Surrogate-model predictions

[ML-HSE06] m-HfO2, B substituting for Hf paired with S substituting for O (BHf–SO) (remark: shallow levels aren't counted): (2-/3-) charge transition level above the VBM = 5.53 eV